Estimates for ideal, clean interfaces

{"formula": "InN(0001)B/tetragonal HfO2(101) interface", "xc": "ML-predicted r2SCAN+rVV10", "ideal work of separation [J m⁻²]": 2.73}
{"formula": "Pnnm CrB4(100) on C2/m Sr2Ru3O10(10-1)", "xc": "ML-predicted r2SCAN+rVV10", "ideal work of separation [J m⁻²]": 4.8}